Estimates, from a fitted model

For each compound: ML-estimated band gap [eV]; ML-estimated high-frequency permittivity
DyBr0.2Cl0.8O 5.56 3.90
BaTi$_{0.06}$Zr$_{0.94}$O$_{3}$ 4.26 4.47
Bi2Se2.7S0.3 0.42 20.5
La$_{0.47}$Er$_{0.53}$PO$_{4}$ 8.03 3.16
Co4V2I3 (Pbca) 1.47 8.4
B$_{6}$As$_{0.9}$O$_{0.1}$ 3.26 6.9
NaYTe3O8 3.83 3.83
TiCo0.7Ni0.3O3 2.20 5.1
Cs(BiS2)2 1.28 8.2
Lu0.33Pr0.67VO4 3.37 3.97
Ba2MnAg2(SeO)2 (I4/mmm) 1.27 6.8
Mn$_{0.31}$Mg$_{0.69}$TiO$_{3}$ 2.38 4.38
Ce2TiZnO6 2.03 4.78
Cd0.62Ba0.38Ga2Se4 2.55 6.2
BHS$_{4}$Sr$_{2}$ 3.31 4.31
Pb$_{0.73}$Sr$_{0.27}$S 1.46 10.5
WTm6O12 3.61 4.00
La$_{0.16}$Ce$_{0.84}$Fe$_{4}$As$_{12}$ 0.04 26.4
Al$_{2}$CuS$_{4}$ 1.47 6.7
SrB12(H5O12)2 (P21/c) 6.42 2.45
Ag$_{3}$HoO$_{22}$P$_{7}$Sb$_{3}$ 3.55 3.26
Bi3Se2ClO11 3.59 4.26
Yb2ZnS4 2.57 5.4
BiRuSSe 0.30 19.7
RbAu$_{3}$S$_{0.3}$Se$_{1.7}$ 1.81 6.3
Be$_{2}$La$_{2}$O$_{7}$Si 6.50 3.50
DyS$_{3}$Yb 1.93 7.0
Ba$_{4}$ClSb$_{3}$Te$_{8}$ 0.85 11.7
LaBi$_{0.1}$B$_{0.9}$O$_{3}$ 4.43 3.73
Al$_{1.7}$Ga$_{0.3}$O$_{3}$ 7.98 3.09
As$_{7}$Ga$_{6}$PTb$_{2}$ 1.01 11.9
Lu2AsCoO6 2.65 3.89